Estimated by a model fitted to DFT

compound & system & method & remark & result \\
\hline
4H-SiC & nearest-neighbour configuration of the Re_Si substitutional defect and substitutional As on the Si site & estimated HSE06 & shallow levels aren't counted & +1/0 level, VBM-referenced 2.22 eV \\
baddeleyite-type HfO2 & single Hf vacancy immediately neighbouring Be at an interstitial site & ML-HSE06 & - & binding energy when E_F lies at mid-gap 4.56 eV \\
α-Al2O3 & single Cu interstitial next to Ni at an interstitial site & surrogate HSE06 & - & complex binding energy, Cu_i(+2) + Ni_i(+3) → Cu_i–Ni_i(+5) -1.68 eV \\